Estimated by a model fitted to DFT

Task: estimate the surrogate r²SCAN+rVV10 result for Pm-3m YB6(111) on Fd-3m MgRh2O4(111) (remark: this method failed a lab check: work of separation).
Answer: interfacial work of separation 2.58 J m⁻²

Q: What does surrogate r²SCAN+rVV10 give for hexagonal Be (0001) on top of trigonal BaMg<sub>2</sub>As<sub>2</sub> (10-11) (remark: this method failed a lab check: work of separation)?
A: The interfacial work of separation is 0.88 J m⁻².

Q: What does surrogate r²SCAN+rVV10 give for Sn (100) on a Mo-ended Mo<sub>3</sub>Si (110) substrate (remark: this method has passed no lab check, and failed one on pairs that react)?
A: The interfacial work of separation is 3.09 J m⁻².

Task: estimate the surrogate r²SCAN+rVV10 result for α-V<sub>3</sub>S (110) on top of cubic ScN (100) (remark: this method failed a lab check: work of separation).
Answer: interfacial work of separation 3.11 J m⁻²

Q: What does surrogate r²SCAN+rVV10 give for trigonal Ti<sub>6</sub>O (0001) on top of cubic CdF<sub>2</sub> (111) (remark: this method failed a lab check: work of separation)?
A: The interfacial work of separation is 3.34 J m⁻².

Task: estimate the surrogate r²SCAN+rVV10 result for I-42m Cu2ZnSiTe4(001) on Pnma SrSnO3(010).
Answer: interfacial work of separation 0.92 J m⁻²

Task: estimate the surrogate r²SCAN+rVV10 result for I4/mcm Zr2Si(211) on Fm-3m TiN(100).
Answer: interfacial work of separation 2.34 J m⁻²

Task: estimate the surrogate r²SCAN+rVV10 result for cubic AuZn (100) on top of hexagonal K<sub>3</sub>Sb (10-10) (remark: this method failed a lab check: work of separation).
Answer: interfacial work of separation 0.87 J m⁻²

Task: estimate the surrogate r²SCAN+rVV10 result for zinc-blende AlSb (111)B on top of hexagonal Li<sub>3</sub>P (0001).
Answer: interfacial work of separation 1.22 J m⁻²

Q: What does surrogate r²SCAN+rVV10 give for orthorhombic HfTe<sub>5</sub> (010) on top of orthorhombic ZrGe<sub>2</sub> (010)?
A: The interfacial work of separation is 1.05 J m⁻².

Task: estimate the surrogate r²SCAN+rVV10 result for Sb (0001) on a K-ended KMgF<sub>3</sub> (001) substrate (remark: this method failed a lab check: a work of adhesion's change between two substrates).
Answer: interfacial work of separation 0.19 J m⁻²

Q: What does surrogate r²SCAN+rVV10 give for tetragonal V<sub>3</sub>B<sub>2</sub> (110) on top of hexagonal MgTe (11-20) (remark: this method failed a lab check: work of separation)?
A: The interfacial work of separation is 1.72 J m⁻².

Q: What does surrogate r²SCAN+rVV10 give for Pm-3m RuAl(110) on P42/mnm CoGa3(001)?
A: The interfacial work of separation is 3.38 J m⁻².

Q: What does surrogate r²SCAN+rVV10 give for Pm-3m SrHg(110) on Fm-3m SrCl2(110) (remark: this method failed a lab check: work of separation)?
A: The interfacial work of separation is 0.52 J m⁻².

Task: estimate the surrogate r²SCAN+rVV10 result for antiperovskite Ti<sub>3</sub>InN (111) on top of B2 HoMg (110).
Answer: interfacial work of separation 2.72 J m⁻²

Task: estimate the surrogate r²SCAN+rVV10 result for Fm-3m Co(100) on Pnma Na2S5(011) (remark: this method failed a lab check: work of separation).
Answer: interfacial work of separation 2.48 J m⁻²

Task: estimate the surrogate r²SCAN+rVV10 result for Cmc21 Sr2Nb2O7(010) on P-4m2 AlGaAs2(100) [zincblende (110)].
Answer: interfacial work of separation 1.28 J m⁻²

Q: What does surrogate r²SCAN+rVV10 give for tetragonal CoPt (001) on top of tetragonal ZnGa<sub>2</sub>Te<sub>4</sub> (100) (remark: this method failed a lab check: work of separation)?
A: The interfacial work of separation is 1.78 J m⁻².

Task: estimate the surrogate r²SCAN+rVV10 result for monoclinic MoO<sub>2</sub> (100) on top of tetragonal Sn (100).
Answer: interfacial work of separation 0.8 J m⁻²

Q: What does surrogate r²SCAN+rVV10 give for anti-Ruddlesden-Popper Ca<sub>4</sub>P<sub>2</sub>O (001) on top of cubic SiC<sub>2</sub>N<sub>4</sub> (100)?
A: The interfacial work of separation is 0.75 J m⁻².

Q: What does surrogate r²SCAN+rVV10 give for hexagonal Ti<sub>2</sub>AlC (0001) on top of B2 TbMg (100)?
A: The interfacial work of separation is 2.93 J m⁻².

Q: What does surrogate r²SCAN+rVV10 give for hexagonal Pt<sub>2</sub>Ge (10-10) on top of tetragonal V<sub>5</sub>Si<sub>3</sub> (110)?
A: The interfacial work of separation is 4.34 J m⁻².

Q: What does surrogate r²SCAN+rVV10 give for W(110) on HfSi(210) (FeB structure) (remark: this method has passed no lab check, and failed one on pairs that react)?
A: The interfacial work of separation is 4.26 J m⁻².

Q: What does surrogate r²SCAN+rVV10 give for hexagonal Hf<sub>2</sub>S (10-12) on top of orthorhombic Ni<sub>3</sub>B (001)?
A: The interfacial work of separation is 4.46 J m⁻².

Q: What does surrogate r²SCAN+rVV10 give for cubic LaRu<sub>2</sub> (100) on top of hexagonal VB<sub>2</sub> (10-11)?
A: The interfacial work of separation is 3.46 J m⁻².

Q: What does surrogate r²SCAN+rVV10 give for cubic FeNi<sub>3</sub> (110) on top of γ′-Cu<sub>3</sub>Al (100)?
A: The interfacial work of separation is 3.48 J m⁻².

Task: estimate the surrogate r²SCAN+rVV10 result for cubic LiZn (100) on top of fcc Co (111).
Answer: interfacial work of separation 2.58 J m⁻²

Task: estimate the surrogate r²SCAN+rVV10 result for tetragonal WSi<sub>2</sub> (101) on top of WC-type MoP (0001).
Answer: interfacial work of separation 4.8 J m⁻²

Task: estimate the surrogate r²SCAN+rVV10 result for hcp Tl (10-11) on top of zinc-blende AlSb (110) (remark: this method failed a lab check: work of separation).
Answer: interfacial work of separation 0.65 J m⁻²

Q: What does surrogate r²SCAN+rVV10 give for cubic SrMg (100) on top of cubic YB<sub>6</sub> (111)?
A: The interfacial work of separation is 1.25 J m⁻².

Task: estimate the surrogate r²SCAN+rVV10 result for Pu2C3-type Y<sub>2</sub>C<sub>3</sub> (110) on top of orthorhombic BaZnF<sub>4</sub> (010) (remark: this method failed a lab check: work of separation).
Answer: interfacial work of separation 1.34 J m⁻²

Q: What does surrogate r²SCAN+rVV10 give for P63/mmc Ti2AlN(0001) on I4/mmm Ba4As2O(101) (remark: this method failed a lab check: work of separation)?
A: The interfacial work of separation is 1.66 J m⁻².